Task: estimate the ML-r²SCAN+rVV10 result for amorphous W60Ir40 oxynitride with 49% N (remark: a learned potential made the glass).
Answer: formation energy -1.11 eV atom⁻¹

Q: What does ML-DFT-r2SCAN give for the (11-20) surface plane of IrGe4 (P3121, #152)?
A: The work function is 4.58 eV.

Task: estimate the ML-DFT-r2SCAN result for Ca2Ga7Ge (P-4m2).
Answer: shear modulus 21.5 GPa

Task: estimate the ML-r²SCAN and r²SCAN+rVV10 result for Ag2HgSnTeS3 (Cm, #8).
Answer: ε(0) 14.8

Task: estimate the ML-r²SCAN+rVV10 result for P63/mmc MoS2(0001) on Fd-3m Si(100), coincidence cell 4 (remark: this method failed a lab check).
Answer: ideal work of separation (W_sep) 0.55 J m-2

Q: What does ML-DFT-r2SCAN give for Ba2Li3FeBi3S9 (P-1, #2)?
A: The electron band mass is 2.38 m0.

Task: estimate the ML model of a learned potential result for S51As39Sb10 glass.
Answer: density 3.43 g/cm3

Task: estimate the ML-DFT-r2SCAN result for Al2PbO5 (Cmcm, #63).
Answer: hole eff. mass 1.59 m0

Q: What does ML-r²SCAN+U and HSE06 give for NiMn2SnO6 (P1, #1)?
A: The ε(0) is 13.2.

Task: estimate the ML-DFT-r2SCAN result for the (110) surface plane of Ba2AlOsO6 (Fm-3m, #225).
Answer: E_surf 1.37 J m-2

Q: What does ML-DFT-HSE06 give for the (10-11) surface plane of BaAgSb (P63/mmc, #194) (from the bulk band edges)?
A: The ionisation energy is 2.46 eV.

Q: What does ML-r²SCAN and HSE06 give for Y2ZnRuO6 (R-3, #148)?
A: The ε(0) is 22.5.

Q: What does ML-DFT-r2SCAN give for a pair of In_O and O_In antisite defects in LaOIn (Pnma, #62) (charge: 0)?
A: The close anti-site pair energy is 3.60 eV.

Q: What does ML-r²SCAN0 give for Tm10Hf4O23 (Amm2, #38)?
A: The ε(0) is 11.9.

Task: estimate the ML-r²SCAN+rVV10 result for P63/mmc Mo2GaC(0001) on F-43m GaSb(100) (remark: this method failed a lab check).
Answer: ideal work of separation (W_sep) 3.22 J m-2

Q: What does ML-DFT-r2SCAN give for the (010) surface plane of ScCaAl (Cmcm, #63)?
A: The work function is 2.67 eV.

Q: What does ML-DFT-r2SCAN give for Na5TlSi8 (R-3m, #166)?
A: The formation enthalpy is -0.02 eV atom⁻¹.

Q: What does ML-DFT-r2SCAN give for Zr2Sc3U2Pd15 (F-43m, #216)?
A: The plasma energy ħω_p is 2.26 eV.

Task: estimate the ML-r²SCAN, quasi-harmonic to first order result for Hf2Sc7Ti16Ir32Rh7 (P21/m, #11).
Answer: mean linear thermal expansion coefficient at 300 K from r2SCAN 7.4 ppm/K

Task: estimate the ML-r²SCAN+rVV10 with HSE06 band edges result for R-3 CaPdF6(01-12) on Pnnm OsP2(010), fit 2.
Answer: VBO (CaPdF6 relative to OsP2) -2.84 eV

Q: What does ML-r²SCAN+U give for MgNiGa2Cr2O8 (C2, #5) (remark: without LO-TO splitting)?
A: The highest phonon wavenumber at q = 0 (without LO–TO splitting) is 702 cm-1.

Task: estimate the ML-DFT-r2SCAN result for Zr15Ni3Sn2Se26 (F-43m, #216).
Answer: incompressibility 64 GPa

Task: estimate the ML-r²SCAN+rVV10 result for C2/c Bi2Ti4O11(201) on Cmc21 MoP2(111) (remark: this method failed a lab check).
Answer: ideal work of separation (W_sep) 1.07 J m-2

Q: What does ML-r²SCAN+rVV10 give for Pb15RuTe24 (P1)?
A: The shear modulus is 12.7 GPa.